Estimates, from a fitted model

For each compound: ML-estimated thermal conductivity λ [W/(cm K)]; ML-estimated shear modulus μ [GPa]; ML-estimated atomic volume [Å³]; ML-estimated formation energy [eV atom⁻¹]; ML-estimated highest zone-centre phonon frequency [cm⁻¹]
K3In2I6Cl3 | 0.00414, 5.6, 38.3, -1.27, 261
Hf9S2 | 0.0230, 59, 20.3, -0.68, 346
Se2SnPb | 0.0095, 25, 27.7, -0.46, 67.0
BeSb2Se4 (space group C2/m, monoclinic) | 0.0103, 13, 25.5, -0.42, 473
ReFe2Os2 | 0.356, 180, 13.05, -0.01, 253
K2GaSn2Ge2As8 | 0.0126, 19, 27.2, -0.30, 307
CaMg2P2 | 0.067, 43, 21.7, -1.12, 321
Ti3Al0.97Si0.03 | 0.089, 59, 16.76, -0.27, 332